Learned estimates of DFT results for possibly hypothetical materials (not simulated directly).

We ran ML-DFT-r2SCAN on Ba2IrO4 [P6/mmm] and found that its elastic constant (C11) is 161 GPa.
We ran ML-DFT-r2SCAN on Co4GaSe8 [F-43m] and found that its elastic constant (C11) is 97 GPa.